Estimated by a model fitted to DFT

Calculations on Cmcm TaB(001) on Fm-3m CaSe(100) with ML-estimated r²SCAN+rVV10 (remark: this method failed a lab check: work of separation) yield a work of separation of 1.63 J/m2.

With ML-estimated r²SCAN+rVV10, we obtain for cubic MgS(100) on hexagonal ZnO(10-10) a work of separation of 0.95 J/m2.

Calculations on the N-terminated Ta2N(11−21)–Ni(001) interface with ML-estimated r²SCAN+rVV10 (remark: this method has passed no lab check, and failed one on pairs that react) yield a work of separation of 3.46 J/m2.

With ML-estimated r²SCAN+rVV10, we obtain for orthorhombic HfSi(110) on tetragonal Mo2B(001) a work of separation of 3.86 J/m2.